Machine-learning estimates, not calculations

{"compound": "zinc-blende InP", "space_group": "F-43m", "system": "Cl_P-Mg_In complex", "method": "ML-estimated HSE06", "binding energy (positive if they attract) (Cl_P(+2) + Mg_In(-1) → Cl_P–Mg_In(+1)) [eV]": 1.02}
{"compound": "w-AlN", "system": "complex of interstitial Mn and interstitial Ni", "method": "ML-predicted HSE06", "binding energy (positive if they attract) (Mn_i(+2) + Ni_i(+2) → Mn_i–Ni_i(+4)) [eV]": -1.51}
{"compound": "cubic CdTe", "system": "nearest-neighbour pair of one Si atom in place of a host Te atom and the I_Te substitutional defect", "method": "ML-predicted HSE06", "energy gain upon I_Te(+1) + Si_Te(-2) → I_Te–Si_Te(-1) [eV]": 0.63}
{"compound": "monoclinic HfO2", "system": "interstitial H atom in the first coordination shell of one Be atom in an interstitial position", "method": "ML-estimated HSE06", "binding energy (positive if they attract) (Be_i(+2) + H_i(-1) → Be_i–H_i(+1)) [eV]": 1.48}